Neural-network predictions for materials that may not exist (not simulated directly)

Q: What does ML-DFT-HSE06 give for Ra3Bi2O8 [#166]?
A: The estimated bandgap energy is 2.7 eV.

Q: What does an ML model of a learned potential give for glassy silicon tantalum oxynitride (Ta/(Si+Ta) = 0.26, N/(N+O) = 0.18)?
A: The mass density (ρ) is 3.7 g/cm3.

Task: estimate the ML-r2SCAN with HSE06 band edges result for an ErPt2 contact on Si (100), with F segregation (remark: this method failed a lab check; 4f levels left out).
Answer: n-type Schottky barrier height 0.5 eV

Task: estimate the ML-r2SCAN+rVV10 result for ScHf(CN2)2N [#1].
Answer: shear modulus 44 GPa

Task: estimate the ML-DFT-HSE06 result for SrLuSi4N7 [P63mc].
Answer: estimated bandgap energy 4.3 eV

Task: estimate the ML-DFT-r2SCAN result for Pr3YV4O16 [#141] (remark: without LO-TO splitting).
Answer: highest-frequency Γ mode without LO–TO splitting 916 cm^-1

Q: What does ML-HSE06+SOC give for ZnS0.4375Te0.5625/Si0.65625Ge0.34375 on ZnSe(001) (remark: this method failed a lab check)?
A: The barrier height for electrons going from ZnS0.4375Te0.5625 to Si0.65625Ge0.34375 is -0.6 eV.

Q: What does ML-DFT-r2SCAN give for a neutral N vacancy defect in Mg3AlN3 [#176] (N-rich)?
A: The defect formation enthalpy ΔH_f is 3.8 eV.

Task: estimate the ML-r2SCAN+rVV10 with HSE06 band edges result for the interface between CuAu (101) and MgO (110) (rock salt type).
Answer: n-type Schottky barrier height 3.4 eV

Task: estimate the ML-DFT-r2SCAN result for amorphous Si58Ta25Sc17 oxide (remark: a learned potential made the glass).
Answer: estimated band gap including tail states 4.0 eV

Q: What does ML-RPBE give for a (110)-oriented Mg2Pt5In surface [#55]?
A: The ΔE_O (RPBE) is 0.8 eV.

Q: What does ML-DFT-r2SCAN give for the Si–Ti antisite pair in Heusler Co2TiSi (charge: 0)?
A: The energy cost of swapping two nearby atoms is 2.6 eV.

Task: estimate the ML-r2SCAN+rVV10 result for Li2ZnTiO4 [#10].
Answer: estimated bandgap energy 2.3 eV

Q: What does ML-DFT-r2SCAN give for Hf8AlZn3In10 [#99]?
A: The formation enthalpy is -0.3 eV atom⁻¹.

Task: estimate the ML-r2SCAN+rVV10 result for amorphous Hf60Al31La9 oxynitride with 24% N (remark: a learned potential made the glass).
Answer: Young's modulus (Y) 147 GPa

Task: estimate the ML-r2SCAN+rVV10 with HSE06 band edges result for a Bi vacancy defect in Y2Bi4S9 [#165] (in the growth that favours it most) (remark: further charges may be stable).
Answer: E_form (E_F at midgap) 0.4 eV

Q: What does ML-r2SCAN+rVV10 with HSE06 band edges give for the hexagonal BeO (11-20)/β-TeO3 (0001) interface?
A: The barrier height for holes going from BeO to TeO3 is 0.5 eV.

Task: estimate the ML-DFT-HSE06 result for Li6Ca4Zr3GeO16 [#20].
Answer: formation enthalpy -2.7 eV atom⁻¹

Task: estimate the ML-r2SCAN with HSE06's shift result for glassy Ta0.52Ge0.23Ti0.19Zr0.06O2.26 (remark: a learned potential made the glass; this method failed a lab check).
Answer: estimated Tauc gap energy E_T 4.5 eV

Task: estimate the ML-DFT-r2SCAN result for the (10-11) surface of Sr5Tc3H2BrClO11 [P3m1].
Answer: ionization energy 3.7 eV

Task: estimate the ML-r2SCAN+rVV10 result for a (100)-oriented AgTe2S4 surface [#2].
Answer: WF 5.1 eV

Q: What does ML-r2SCAN+rVV10 with HSE06 band edges give for the cubic BaSnO3 (100)/chalcopyrite AgAlTe2 (101) interface?
A: The barrier height for holes going from BaSnO3 to AgAlTe2 is -2.4 eV.

Q: What does ML-DFT-r2SCAN give for K6HCl5 [#12]?
A: The hole eff. mass is 21 m0.

Q: What does ML-r2SCAN+rVV10 give for glassy tin boron oxynitride (B/(Sn+B) = 0.36, N/(N+O) = 0.71) (remark: a learned potential made the glass)?
A: The formation energy per atom is -0.8 eV atom⁻¹.

Q: What does ML-r2SCAN+rVV10 give for a film of cubic CsCl (100) on orthorhombic BaNb2O6 (021) (remark: this method failed a lab check)?
A: The W_sep is 0.6 J m⁻².

Task: estimate the ML-DFT-HSE06 result for a (0001)-oriented RbBiPo2 surface [#166] (from the bulk band edges).
Answer: ionization energy 2.6 eV

Task: estimate the ML model of a dielectric-dependent hybrid+SOC result for the SrTiO3/AgSbO3 interface, strained to NdScO3 (001) (remark: this method failed a lab check).
Answer: barrier height for electrons going from SrTiO3 to AgSbO3 -1.9 eV

Task: estimate the ML-DD-RSH-CAM result for substitutional Ga on the Ge site in Ge7Si25 [#1] (remark: further charges may be stable).
Answer: (0/−1) CTL above the VBM 0.0 eV

Task: estimate the ML-DFT-r2SCAN result for Rb3ScBi2 [Ibam].
Answer: electronic contribution to the dielectric constant from r2SCAN 6.5

Task: estimate the ML-DFT-r2SCAN result for Ca2La3Rh2 [#12].
Answer: bulk modulus 34 GPa

Task: estimate the ML-DFT-HSE06 result for substitutional Al on the Ge site in Ga4GeO8 [#12] (remark: further charges may be stable).
Answer: (0/−1) CTL above the VBM 1.0 eV

Task: estimate the ML-r2SCAN+U and HSE06 result for Ce2ZnO2Se2 [P42/nmc].
Answer: static relative permittivity 21